crystal  symmetry  system  method  remark  result
Ru$_5$CoHf$_6$  Immm  (013) face  an ML model of the study of adsorption in HSE06 (starting from r²SCAN's structures)  -  adsorption energy of S by HSE06 -3.19 eV
melt-quenched amorphous 86SiO2-8SrO-6TiO2 (mol%)  -  -  ML-r2SCAN  a learned potential made the glass  formation energy -2.97 eV/atom
CuBe$_2$MgH$_8$  C2/m  (001) face  ML-r²SCAN+rVV10  -  ionization potential 6.21 eV
Ni$_3$Pd$_2$Sc$_3$  P$\bar{6}$2m  -  ML-r2SCAN  -  plasma frequency 3.74 eV
Gd$_2$Te$_4$SO$_{14}$  P$\bar{1}$  -  ML-r2SCAN  -  predicted band gap 3.94 eV
Se$_2$ZnSbN  P2$_1$/m  at 300 K  ML-r²SCAN+rVV10  -  isotopically pure lattice thermal conductivity 3.5 W/(m K)
NbTaN  P4/nmm  (001) surface  ML-RPBE  -  adsorption energy of CO by RPBE -0.59 eV
Te-Ge-As glass (25 at.% Ge and 15 at.% As, balance Te)  -  -  ML-r²SCAN with HSE06's shift  a learned potential made the glass; this method failed a lab check  predicted Tauc gap 0.59 eV
Al21Ga3Ag16  F-43m  -  ML-r2SCAN  -  formation energy 0.00 eV/atom
B2S3  P21/c  -  ML-r²SCAN and r²SCAN+rVV10  -  electronic permittivity 4.49
Pnma Ca$_2$GeO$_4$(010) covered by P$\bar{6}$m2 WN(10$\bar{1}$0)  -  -  ML-r²SCAN+rVV10 with HSE06 band edges  this method failed a lab check  electron barrier 1.45 eV
amorphous La66Al26Fe8 oxide  -  -  ML-r²SCAN+rVV10  a learned potential made the glass  density 5.59 g/cm³